Task: estimate the ML-HSE06 result for C22H12Cl2 [P2_1, #4].
Answer: predicted band-gap energy 2.41 eV

Q: What does ML-RPBE give for a (001) slab of TaV2AuN [P4/mmm, #123]?
A: The adsorption energy of atomic nitrogen at the GGA-RPBE level is -1.44 eV.

Task: estimate the ML-r2SCAN result for In2CuZn3 [Fmmm, #69].
Answer: plasma frequency 7.53 eV

Task: estimate the ML-r²SCAN+rVV10 result for TlCu2Br3 [Cmcm, #63].
Answer: electron effective mass 0.50 mₑ

Q: What does ML-r²SCAN with HSE06 band edges give for a Nb substitutional on Ti (Nb_Ti) in PbTiO3 [Pbam, #55] (in the growth environment that most promotes this defect) (remark: further charges may be stable)?
A: The ΔHf (EF = E_VBM + Eg/2) is 0.26 eV.

Q: What does ML-r2SCAN give for MgNi2SbO6 [R-3]?
A: The shear modulus G is 78 GPa.

Task: estimate the ML-r2SCAN result for Ti2FeRhSb2 [R3m].
Answer: plasma frequency 1.68 eV

Q: What does ML-r²SCAN+rVV10 give for SrSn2S3 [Immm]?
A: The shear modulus G is 30.0 GPa.

Q: What does ML-r²SCAN+rVV10 give for C14H14IN3O3S [P-1]?
A: The electron effective mass is 8.2 mₑ.

Task: estimate the ML-r²SCAN+rVV10 result for Ti(0001) on VB(111) (CrB structure) (remark: this method failed a lab check).
Answer: work of interfacial separation per unit area 5.24 J m⁻²

Task: estimate the ML-HSE06 with spin–orbit coupling result for the In0.1875Al0.6875Ga0.125As0.375P0.625/ZnSeTe (18.75% Te) heterojunction, coherently strained to (001)-oriented InP (remark: this method failed a lab check).
Answer: Ec(second layer) - Ec(first layer) 0.02 eV

Task: estimate the ML-r²SCAN+rVV10 result for amorphous zirconium aluminum lanthanum oxide (Al/(Zr+Al+La) = 0.09, La/(Zr+Al+La) = 0.07) (remark: a learned potential made the glass).
Answer: energy of formation -3.64 eV per atom

Task: estimate the ML-r²SCAN with hybrid band edges result for amorphous Hf0.7Ta0.3O2.15 on monolayer WS2 (remark: a learned potential made the glass; this method failed a lab check).
Answer: electron injection barrier 1.39 eV

Task: estimate the ML-r2SCAN result for MnCr3Pt12C4 [P-1, #2].
Answer: plasma frequency 2.58 eV

Task: estimate the ML-r2SCAN result for La4Y4AlSiPd [R-3m, #166].
Answer: shear modulus G 24.1 GPa

Q: What does ML-r²SCAN+rVV10 give for amorphous ZrNbLaOx (Zr:Nb:La = 59:23:18) (remark: a learned potential made the glass)?
A: The Young's modulus is 113 GPa.

Task: estimate the ML-r²SCAN+rVV10 result for LiYbBi [Pnma, #62].
Answer: predicted band-gap energy 0.00 eV

Q: What does ML-r²SCAN+rVV10 give for Ba3Sr3Al4As8 [Imm2, #44] (remark: without LO-TO splitting)?
A: The maximum zone-center phonon frequency (no LO-TO splitting) is 369 cm⁻¹.

Q: What does ML-HSE06 with spin–orbit coupling give for In0.125Al0.875N/In0.0625Al0.25Ga0.6875N on GaN(0001) (remark: this method failed a lab check)?
A: The Ev(first layer) - Ev(second layer) is -0.34 eV.

Task: estimate the ML-r²SCAN+U result for Ca3La3Mn9W3O26 [P1] (at 300 K).
Answer: lattice thermal conductivity κl in the absence of isotopic disorder 2.25 W/mK

Task: estimate the ML-r2SCAN result for Na4LaCe3S8 [R-3m].
Answer: r2SCAN-calculated ε_inf 4.77

Q: What does ML-r2SCAN give for AlZn10Cu3Ag [P6/mmm, #191]?
A: The ΔEf is -0.02 eV per atom.

Q: What does ML-r²SCAN, from the Fermi surface give for LiNiSn [P-6m2, #187]?
A: The ⟨ωp⟩ is 5.79 eV.

Q: What does ML-r²SCAN+rVV10 give for VSbSi30C32 [P-43m, #215]?
A: The shear modulus G is 185 GPa.